Estimates for ideal, clean interfaces

We ran surrogate r²SCAN+rVV10 on P-3m1 Ag2F(01-11) on Pm-3m Pd3Sn(100) and found that its work of separation is 2 J/m².
When I4/mmm TiH₂ (112) on a Fd3̄m TiW (110) [bcc (110)] substrate is calculated with surrogate r²SCAN+rVV10, the work of separation is 3.1 J/m².
When Fd3̄m YRh₂ (100) on a P6₃/mmc Re (0001) substrate is calculated with surrogate r²SCAN+rVV10, the work of separation is 3.9 J/m².
When I4/mmm VNi₃ (001) on an Im3̄m Nb (100) substrate is calculated with surrogate r²SCAN+rVV10, the work of separation is 4.4 J/m².
When P63/mmc Ho(10-11) on P-3m1 CaMg2N2(0001) is calculated with surrogate r²SCAN+rVV10 (remark: this method failed a lab check: work of separation), the work of separation is 1.5 J/m².
When P3̄m1 SiTe₂ (011̄1) on an Im3̄m V (111) substrate is calculated with surrogate r²SCAN+rVV10, the work of separation is 3.6 J/m².
When Pnma TiSi (110) on a Fm3̄m Co₂MnSn (110) substrate is calculated with surrogate r²SCAN+rVV10, the work of separation is 3.1 J/m².
When Pnma IrSi (101) on a Pmn2₁ Cu₂CdSiSe₄ (010) substrate is calculated with surrogate r²SCAN+rVV10 (remark: this method failed a lab check: work of separation), the work of separation is 1.1 J/m².
We ran surrogate r²SCAN+rVV10 on Pm-3n Mo3Ga(100) on Fm-3m Al(100) and found that its work of separation is 4.1 J/m².
When P2₁/m ZrS₃ (001) on a Pna2₁ BeSiN₂ (010) substrate is calculated with surrogate r²SCAN+rVV10, the work of separation is 0.3 J/m².
When Cmcm ScGe (111) on a P6₃/mmc V₂AlC (101̄0) substrate is calculated with surrogate r²SCAN+rVV10, the work of separation is 1.8 J/m².
We ran surrogate r²SCAN+rVV10 on Pnnm CuSe2(010) on Pmc21 AlInN2(010) [wurtzite (10-10)] (remark: this method failed a lab check: work of separation) and found that its work of separation is 0.8 J/m².
We ran surrogate r²SCAN+rVV10 on I4̄2m Cu₂ZnGeSe₄ (001) on a Pnma CuSbS₂ (001) substrate and found that its work of separation is 0.6 J/m².
We ran surrogate r²SCAN+rVV10 on P6₃/mmc Pt₂Si₃ (0001) on a P6̄2m Pd₂Si (0001) substrate and found that its work of separation is 3.1 J/m².
We ran surrogate r²SCAN+rVV10 on Pm-3n Mo3Ga(110) on P4mm BaTiO3(110) (remark: this method failed a lab check: work of separation) and found that its work of separation is 2.1 J/m².
When Pnma Cr₃C (010) on a Pm3̄m MgPd (100) substrate is calculated with surrogate r²SCAN+rVV10, the work of separation is 4.1 J/m².